# Surrogate-model predictions (not first-principles results)

[ML-DFT (r2SCAN)] ordered Li0.25Rb0.75I (Cmmm, no. 65): r²SCAN energy gap without spin-orbit interaction = 4.38 eV
[ML-DFT (r2SCAN)] Si10H8Cl2Ag2N2 (P21/c, no. 14): r²SCAN energy gap without spin-orbit interaction = 1.97 eV
[ML-DFT (r2SCAN)] K2Li2HfTe4 (C222, no. 21): r²SCAN energy gap without spin-orbit interaction = 2.11 eV
[ML-DFT (r2SCAN)] Ca3GeP4 (Pnma, no. 62): r²SCAN energy gap without spin-orbit interaction = 0.93 eV
[ML-DFT (r2SCAN)] SrPtH3 (C2/c, no. 15): r²SCAN energy gap without spin-orbit interaction = 1.69 eV
[ML-DFT (r2SCAN)] BaAsO3Cl (Pnma): r²SCAN energy gap without spin-orbit interaction = 4.53 eV
[ML-DFT (r2SCAN)] Na3Y3TiS8 (R-3m, no. 166): r²SCAN energy gap without spin-orbit interaction = 1.56 eV
[ML-DFT (r2SCAN)] CdI2 (P3m1, no. 156): r²SCAN energy gap without spin-orbit interaction = 2.69 eV
[ML-DFT (r2SCAN)] LaScNpO6 (P-31c): r²SCAN energy gap without spin-orbit interaction = 2.10 eV
[ML-DFT (r2SCAN)] N8H18Si2 (P21/c): r²SCAN energy gap without spin-orbit interaction = 4.69 eV
[ML-DFT (r2SCAN)] NaMgRhH6 (P-43m, no. 215): r²SCAN energy gap without spin-orbit interaction = 3.45 eV
[ML-DFT (r2SCAN)] BaAl(TlO3)F2 (P-62c): r²SCAN energy gap without spin-orbit interaction = 2.61 eV
[ML-DFT (r2SCAN)] C17H18N2Si (P21, no. 4): r²SCAN energy gap without spin-orbit interaction = 2.75 eV
[ML-DFT (r2SCAN)] WMo3Se2S6 (P3m1): r²SCAN energy gap without spin-orbit interaction = 0.68 eV
[ML-DFT (r2SCAN)] SbAs3Se6 (Cmc21, no. 36): r²SCAN energy gap without spin-orbit interaction = 1.11 eV
[ML-DFT (r2SCAN)] KTl2AgBr4 (Cmcm, no. 63): r²SCAN energy gap without spin-orbit interaction = 2.81 eV